Machine-learning estimates, not calculations

crystal; theory; remark; work of separation [J/m²]
Fm-3m Ag(110) on F-43m HfPdSn(100); estimated r²SCAN+rVV10; this method failed a lab check: work of separation; 2.08
P-4m2 Ga2AsP(100) [zincblende (110)] on Cc Ga2Se3(010); estimated r²SCAN+rVV10; -; 1.38
cubic Cu(100) grown on orthorhombic TlAgTe(001); estimated r²SCAN+rVV10; this method failed a lab check: work of separation; 1.55
cubic Cu₁₅Si₄(100) grown on tetragonal K₂UO₄(001); estimated r²SCAN+rVV10; this method failed a lab check: work of separation; 0.89
orthorhombic Nb₅B₆(010) grown on orthorhombic Ni₂Si(100); estimated r²SCAN+rVV10; -; 5.1
P63/mmc Zr(0001) on Fmmm Rb2P3(111); estimated r²SCAN+rVV10; this method failed a lab check: work of separation; 2.11
cubic K(110) grown on hexagonal Pt₂Ge(10-10); estimated r²SCAN+rVV10; -; 1.38
hexagonal Ti₅Si₃(10-10) grown on cubic PdGa(100); estimated r²SCAN+rVV10; -; 3.38
trigonal Ge₂Sb₂Te₅(0001) grown on tetragonal Zr₃GeO₈(001); estimated r²SCAN+rVV10; -; 0.33
rhombohedral Fe₂O₃(01-12) grown on rhombohedral MgTiO₃(01-12); estimated r²SCAN+rVV10; -; 2.93
cubic Li(100) grown on tetragonal CdSiAs₂(110); estimated r²SCAN+rVV10; this method failed a lab check: work of separation; 1.71
hexagonal Hf₅Ge₃(10-10) grown on rhombohedral Ni₃S₂(01-12); estimated r²SCAN+rVV10; -; 3.88